These notes report only estimates from a machine-learned model of what the named methods would give, not calculations or measurements. Some random noise has been added.

The surrogate r2SCAN+rVV10 data give the relaxed work of separation for Nb(110)/MgTiO3(10-14) (ilmenite structure) with C at an areal density of 10.7 nm^-2 between film and substrate (remark: this method failed a lab check: a work of adhesion's change between two substrates) as 0.46 J/m2.
Checked the surrogate r2SCAN+rVV10 relaxed adhesion energy (work per area to split the interface, minimized over which surface keeps the impurity) for VN(110) (rock salt structure) covered first with C impurities at 5.6e14 cm⁻² and then with Cr(110) (remark: this method has passed no lab check, and failed one on pairs that react) and got 3.2 J/m².
Modelling SrF2(111) (fluorite structure) covered first with an amount of C equivalent to 0.75 ML and then with Sb(0001) (remark: not checked against measurements) with surrogate r2SCAN, one finds that the work of separation (relaxed separated slabs minus the joined interface, per unit area, with the impurity on its preferred side) is about 0.07 J/m2.
At the surrogate r2SCAN+rVV10 level, the interfacial work of separation (both surfaces relaxed, impurity retained by the one that binds it more strongly) for a layer of TiN(001) on a substrate of caesium chloride-type RuSi(110) with 1/4 ML of Cl sandwiched between them (remark: this method has passed no lab check, and failed one on pairs that react) is 1.0 J/m2.
The table lists the surrogate HSE06 neutral-state binding energy for an interstitial Pd atom immediately neighbouring a single Y atom replacing Ge in SiGe, ordered as zinc blende (the real alloy is random) as 2.1 eV.
This section concerns a film of Au(001) on rutile-type GeO2(100) with 4.0 atoms/nm² of S at the interface (remark: this method failed a lab check: a work of adhesion's change between two substrates), whose relaxed interfacial work of separation in surrogate r2SCAN+rVV10 is about 0.2 J/m2.
In the case of Cr(110) on Ti-ended Mn5Si3-type Ti5Si3(0001) with 9.8 Cl atoms per square nanometre trapped beneath the film (remark: not checked against measurements), the relaxed separation energy per unit area from surrogate r2SCAN is about 0.47 J/m2.
Evaluating the work of separation for Ag(111) in contact with IrO2(110) (rutile structure) across an interface containing 10.0 atoms/nm² of Si (remark: this method has passed no lab check, and failed one on pairs that react) with surrogate r2SCAN+rVV10 gives 1.7 J/m².
Applied to Si (Fd-3m) containing S on a host lattice site and a single Re atom replacing Si as nearest neighbours (remark: all defects neutral), surrogate HSE06 gives the defect-defect binding energy as 1.8 eV.
